Estimated by a model fitted to DFT

crystal	method	remark	ideal work of separation [J/m2]
Pt6Si5 (001) on a Nb3Au (111) substrate	ML-predicted r²SCAN+rVV10	-	4.8
Ti5Se4 (110) on a hexagonal La (0001) substrate	ML-predicted r²SCAN+rVV10	-	1.8
Zr(0001) on In2O3(01−12) (corundum structure)	ML-predicted r²SCAN+rVV10	this method failed a lab check: a work of adhesion's change between two substrates	4.6
P4/nmm InBi(102) on Cmcm Zr3AlN(021)	ML-predicted r²SCAN+rVV10	-	2.2
BaGeF6 (01-12) on a TiO2 (100) (P4_2/mnm) substrate	ML-predicted r²SCAN+rVV10	-	0.7
Pt2Si (100) on a SrMg (111) substrate	ML-predicted r²SCAN+rVV10	-	2.8
I4/mcm TlInSe2(100) on I-42d CuInSe2(101)	ML-predicted r²SCAN+rVV10	-	0.4
MnPt (001) on a CoSi (100) substrate	ML-predicted r²SCAN+rVV10	-	3.7
P6422 TaSi2(10-11) on R-3m SmSI(0001)	ML-predicted r²SCAN+rVV10	this method failed a lab check: work of separation	0.4
PbSe (100) on a BaCl2 (100) substrate	ML-predicted r²SCAN+rVV10	-	0.3
TaN (11-20) (P-62m) on a TiC (100) substrate	ML-predicted r²SCAN+rVV10	-	1.3
fcc Co (111) on a MnBi (10-10) substrate	ML-predicted r²SCAN+rVV10	-	2.4
BaHCl (001) on a cubic CuI (100) substrate	ML-predicted r²SCAN+rVV10	-	0.3
Pbam PbZrO3(001) on Fd-3m Si(100)	ML-predicted r²SCAN+rVV10	-	1.3
PdCoO2 (0001) on a RbAu (110) substrate	ML-predicted r²SCAN+rVV10	this method failed a lab check: work of separation	1.7
I4/mmm In(110) on F-43m AlAs(110)	ML-predicted r²SCAN+rVV10	this method failed a lab check: work of separation	0.9
LaGa2 (10-12) on a TiIr3 (110) substrate	ML-predicted r²SCAN+rVV10	-	3.7
Sn (110) on an Y6WO12 (11-20) substrate	ML-predicted r²SCAN+rVV10	this method failed a lab check: work of separation	0.8
WC (10-10) on a Re (0001) substrate	ML-predicted r²SCAN+rVV10	-	5.7
HfN (100) on a SrCaGe (100) substrate	ML-predicted r²SCAN+rVV10	this method failed a lab check: work of separation	0.7
VB (010) on a BeO (11-20) substrate	ML-predicted r²SCAN+rVV10	this method failed a lab check: work of separation	1.2
PaIr3 (110) on a Nb (100) substrate	ML-predicted r²SCAN+rVV10	-	5.4
BiOF (001) on a tetragonal HfO2 (100) substrate	ML-predicted r²SCAN+rVV10	-	0.9
P63/mmc WS2(0001) on P63mc PbI2(0001) [4H polytype]	ML-predicted r²SCAN+rVV10	-	0.2